- non-crystalline Sb24Ga29Ge14Se33: ML-r2SCAN with HSE06's shift (remark: a learned potential made the glass; this method failed a lab check) predicted Tauc gap 0.6 eV
- amorphous Ga4Te59Se37: ML-r2SCAN+rVV10 (remark: a learned potential made the glass) Young's modulus 18 GPa
- Dy3Mg7B4Mo (Fd-3m): ML-PBEsol phonon-limited resistivity at 300 K 64 μΩ cm
- Na3Mg2US6 (C2/m): ML-r2SCAN and r2SCAN+rVV10 static dielectric constant 12